The numbers that follow are not calculations or measurements: all are machine-learned estimates of what the specified method would give. Some random noise has been added.

The entry for a film of Co(0001) on zircon-type ZrSiO4(100) with Mg at a dose of 7.6e14 cm^-2 at the interface (remark: this method failed a lab check: a work of adhesion's change between two substrates) records the ML-r2SCAN+rVV10 separation energy per unit area (after relaxation, impurity kept on the side that minimizes the energy) as 1.04 J/m2.
Our ML-HSE06 estimate of the defect-pair binding energy (all species neutral, positive for attraction) for the 1NN complex of F on the Ge sublattice with the Ru_i defect in germanium is 2.3 eV.
The value we adopt for the ML-r2SCAN+rVV10 work of adhesion (energy per area to part the interface into relaxed surfaces, leaving the impurity where the energy is lower) of tetragonal zirconia-type HfO2(101) coated with Pd(111), with a sheet density of 1.3e15 S atoms per cm² at the boundary (remark: this method failed a lab check: a work of adhesion's change between two substrates) is about 0.6 J/m².
In this work, the relaxed work of separation (impurity left on the energetically preferred surface) for an overlayer of Al3Sc(111) on C49-type TiSi2(010) with an amount of N equivalent to 0.44 ML at the buried interface (remark: not checked against measurements) at the ML-r2SCAN level is about 1.5 J/m².
Our ML-r2SCAN estimate of the segregation energy (negative when the best interface site is more stable than a site inside the semiconductor) for the Ta_i defect sitting between the IrSi (MnP type) film and the SiGe(001) surface (remark: an idealized interface) is about -2.5 eV.
The ML-HSE06 result for the neutral complex binding energy of the 1NN complex of an interstitial vanadium atom with a single Na interstitial in HfO2 (P21/c) is about 0.5 eV.
If ML-HSE06 is used for Au substituting for Si paired with Li occupying one Si site at nearest-neighbour distance in SiGe, ordered as zinc blende (the real alloy is random), the resulting defect-pair binding energy (all species neutral, positive for attraction) is 0.7 eV.
ML-HSE06 predicts the neutral binding energy (referenced to the two isolated neutral defects, positive if pairing is favoured) for the Ag_Ge substitutional defect with B on a host lattice site as its nearest neighbour in Ge to be 0.2 eV.
